Crystal	Space group	Case	Functional	Result
face-centered cubic palladium	-	Au as a dilute alloying solute	ML-r2SCAN	dissolution energy from the elemental solute -0.1 eV
Hf₂CrN₃	I4/mmm	neutral nitrogen-site vacancy, N-rich	ML-r2SCAN	ΔE_f 2.6 eV
KPdF6	R-3m	(10-11) surface	ML-r2SCAN	vacuum work function 7.0 eV
BiTi₂(P₂O₇)₂	C2/c	-	ML-HSE06	electronic dielectric constant 3.2